# Surrogate-model predictions for real and hypothetical materials (not first-principles results)

With ML-DFT-r2SCAN, we obtain for amorphous Ge<sub>30</sub>Te<sub>33</sub>S<sub>37</sub> (at.%) (remark: a learned potential made the glass) a DC dielectric constant of 13.

Calculations on orthorhombic ScMg<sub>4</sub>Pd in Pmma, #51 with ML-DFT-r2SCAN yield an estimated E<sub>gap</sub> of 0.0 eV.

With ML-r2SCAN+rVV10 with HSE06 band edges, we obtain for a Pnma PdSi(011)/F-43m GaAs(110) stack (remark: this method failed a lab check) an n-type Schottky barrier height of 0.8 eV.

With ML-DFT-r2SCAN, we obtain for phosphorus in hexagonal close-packed cobalt at 600 K a ΔG<sub>seg</sub> at grain boundaries of -0.8 eV.

With ML-DFT-r2SCAN, we obtain for tetragonal Er<sub>2</sub>MoO<sub>5</sub> in P4<sub>2</sub>/m, #84 (temperature: 300) a Tr(κ<sub>L</sub>)/3 of the isotopically pure material at 300 K (BTE, r2SCAN functional) of 5 W m⁻¹ K⁻¹.

With ML-r2SCAN+rVV10, we obtain for R-3 MgTiO<sub>3</sub>(0001) covered by Fm-3m YSb(100) (remark: this method failed a lab check) a work of separation (WoS) of 0.8 J m⁻².

Calculations on a crystalline Mo<sub>3</sub>NbN<sub>4</sub>/amorphous ZrO<sub>2</sub> gate stack, interfacial oxygen 4.5 nm⁻² with ML-DFT-r2SCAN (remark: a learned potential made the glass) yield an unrelaxed work of separation of 4.1 J m⁻².

Calculations on F on the S site in monoclinic Ca<sub>2</sub>Sb<sub>2</sub>S<sub>5</sub> in P2<sub>1</sub>/c, #14 (growth conditions giving the lowest defect formation energy) with ML-r2SCAN+rVV10 with HSE06 band edges (remark: further charges may be stable) yield a defect formation energy E^f for a mid-gap Fermi level of 1.0 eV.